Machine-learning estimates for possibly hypothetical materials (not simulated directly)

Within ML-r²SCAN, In6GaSr2 (space group Cmmm) is found to have a shear modulus of 18.1 GPa. Within ML-r2SCAN and r2SCAN+rVV10, Ag3Ga5Mg7Na2Te17 (space group I-4) is found to have a static dielectric constant of 9.1. Within ML-r2SCAN+U, Zr6BiGdO16 (space group I-4m2) is found to have an electronic permittivity of 5.12. YLuErHoO6 (space group P2/c) was studied in ML-r²SCAN (remark: 4f levels left out), where its predicted band gap equals 4.81 eV.